{"formula": "monoclinic HgH2F3", "sg": "P2_1/m", "xc": "ML-HSE06 hybrid DFT", "estimated band gap [eV]": 1.97}
{"formula": "monoclinic Sr5LaN4", "sg": "C2/m", "xc": "ML-HSE06 hybrid DFT", "estimated band gap [eV]": 0.00}
{"formula": "monoclinic Ba6CaSb6", "sg": "C2/m", "xc": "ML-HSE06 hybrid DFT", "estimated band gap [eV]": 0.57}
{"formula": "tetragonal ordered Rb0.5K1.5Te", "sg": "P-4m2", "xc": "ML-HSE06 hybrid DFT", "estimated band gap [eV]": 2.85}
{"formula": "Rb8Cu4AlVGe2Te16", "sg": "P-42m", "xc": "ML-HSE06 hybrid DFT", "estimated band gap [eV]": 0.56}
{"formula": "triclinic NpBr2Cl", "sg": "P-1", "xc": "ML-HSE06 hybrid DFT", "estimated band gap [eV]": 3.39}
{"formula": "tetragonal Ag2AuSbSe4", "sg": "I-4", "xc": "ML-HSE06 hybrid DFT", "estimated band gap [eV]": 0.07}
{"formula": "tetragonal MgAl3", "sg": "I4/mmm", "xc": "ML-HSE06 hybrid DFT", "estimated band gap [eV]": 0.00}